Please note that all values here are machine-learned estimates of the indicated method's results, not actual calculations or measurements. Some random noise has been added.

For B<sub>i</sub>-Zn<sub>i</sub> in α-tin(II) oxide, the binding energy (positive if they attract) (between neutral defects) at the ML-HSE06 level of theory is 0.40 eV.
The entry for a P-for-O substitution paired with a Co-for-Ga substitution (PO–CoGa) in beta-Ga2O3 (C2/m) records the ML-HSE06 complex binding energy (neutral defects, positive if bound) as about -0.2 eV.
For the binding energy of the complex (energy released on pairing) for neutral defects for the (Mnᵢ + Tiᵢ) complex in cubic CdTe, the ML-HSE06 value is about 3.32 eV.
ML-HSE06 predicts the binding energy (> 0 is attractive) for neutral defects for tantalum on the gallium site adjacent to a fluorine interstitial (Ta_Ga–F_i) in beta-Ga2O3 (C2/m, No. 12) to be 4.1 eV.
Estimated binding energy Eb (energy released on pairing) for neutral defects for the (Cl_O + F_O) complex in C-type scandium oxide (ML-HSE06): about 0.2 eV.
ML-HSE06 pairing energy (positive if bound) for neutral pair from neutral constituents for a defect pair of a Fe-for-B substitution and the N self-interstitial (Fe_B–N_i) in BN (boron nitride) (No. 216): 1.43 eV.
Turning to a vacancy on the indium sublattice complexed with substitutional phosphorus on the zinc site in monoclinic InGaZnO4 (P2/m, an ordered alloy), the ML-HSE06 association energy (neutral pair from neutral constituents, > 0 is attractive) amounts to 5.7 eV.
For the binding energy (positive if they attract) (between neutral defects) for F on P's site next to interstitial Cr in zinc-blende InP (F-43m), the ML-HSE06 value is about 2.0 eV.
